Machine-learning estimates, not calculations

crystal; symmetry; case; method; migration barrier [eV]
polar orthorhombic HfO2; -; Fe–vacancy pair moving on the Hf sublattice, 4- charge state; surrogate DFT-r2SCAN; 2.52
HfSiO4; I41/amd; Br migration by the vacancy mechanism, zircon-type, on O's site, paired with a vacancy of O, charge -1; ML-estimated DFT-r2SCAN; 4.36
aluminum nitride (AlN); -; interstitial Mn diffusion, 3+ charge state; surrogate DFT-HSE06; 2.13
θ-Al2O3; -; interstitial N diffusion, 3+ charge state; ML-estimated DFT-r2SCAN; 1.21
SiC; P63mc; Ti migration by the interstitial mechanism, 4H, charge 0; estimated DFT-r2SCAN; 2.73
diamond-cubic C; -; Mg–vacancy pair moving on the C sublattice, 3- charge state; ML-estimated DFT-r2SCAN; 6.96
zinc-blende AsB; -; interstitial Br diffusion, 1+ charge state; estimated DFT-r2SCAN; 1.99
tetragonal O3SrTi; -; interstitial Zn diffusion, 3+ charge state; estimated DFT-r2SCAN; 1.33
tetragonal O2Zr; -; C–vacancy pair moving on the O sublattice, neutral charge state; ML-estimated DFT-r2SCAN; 1.53
Nb; -; Pt–vacancy pair moving on the Nb sublattice; estimated DFT-r2SCAN; 1.4
fluorite-type NiSi2; -; Cl–vacancy pair moving on the Ni sublattice; ML-estimated DFT-r2SCAN; 2.89
bixbyite In2O3; -; Ga–vacancy pair moving on the O sublattice, 1+ charge state; ML-estimated DFT-r2SCAN; 2.37
Ge; -; Mn–vacancy pair moving on the Ge sublattice, neutral charge state; ML-predicted DFT-r2SCAN; 0.88
MgO; Fm-3m; P migration by the vacancy mechanism, rock-salt, on O's site, paired with a vacancy of O, charge +1; estimated DFT-r2SCAN; 3.04
ordered zinc-blende In0.5Ga0.5As; -; interstitial Co diffusion, neutral charge state; estimated DFT-r2SCAN; 0.28
GaP; F-43m; F migration by the vacancy mechanism, zinc-blende, on P's site, paired with a vacancy of P, charge -1; ML-DFT-HSE06; 2.8
Si; Fd-3m; Ni migration by the interstitial mechanism, diamond-cubic, charge +2; estimated DFT-HSE06; 0.59
garnet Al5O12Y3; -; interstitial W diffusion, 1+ charge state; ML-estimated DFT-r2SCAN; 1.17
bixbyite O3Y2; -; Se–vacancy pair moving on the O sublattice, 2+ charge state; ML-estimated DFT-r2SCAN; 2.11
LiTaO3; R3c; Pd migration by the interstitial mechanism, rhombohedral, charge 0; estimated DFT-r2SCAN; 0.8
cadmium telluride (CdTe); -; Ge–vacancy pair moving on the Cd sublattice, 2- charge state; estimated DFT-HSE06; 1.56
WS2; P63/mmc; Mo migration by the interstitial mechanism, bulk 2H, charge +1; estimated DFT-r2SCAN; 1.29
C54 Si2Ti; -; Sr–vacancy pair moving on the Ti sublattice; ML-predicted DFT-r2SCAN; 3.59
gallium antimonide (GaSb); -; interstitial Sn diffusion, 2+ charge state; ML-DFT-r2SCAN; 1.14
zinc telluride (ZnTe); -; interstitial Al diffusion, 1- charge state; ML-estimated DFT-r2SCAN; 0.84
orthorhombic N2OSi2; -; interstitial C diffusion, 2- charge state; ML-estimated DFT-r2SCAN; 1.92
fluorite-type CaF2; -; Si–vacancy pair moving on the Ca sublattice, neutral charge state; estimated DFT-HSE06; 2.05
rock-salt CTi; -; Pt–vacancy pair moving on the C sublattice; surrogate DFT-r2SCAN; 4.92
InP; F-43m; Ru migration by the interstitial mechanism, zinc-blende, charge +1; ML-estimated DFT-r2SCAN; 0.81
Sc2O3; Ia-3; Y migration by the vacancy mechanism, bixbyite, on Sc's site, paired with a vacancy of Sc, charge -3; ML-DFT-r2SCAN; 2.76
zinc-blende SZn; -; Ta–vacancy pair moving on the Zn sublattice, 2- charge state; ML-estimated DFT-HSE06; 1.62
SiO2; P3221; vanadium migration by the interstitial mechanism, α-quartz, charge +3; ML-predicted DFT-HSE06; 0.57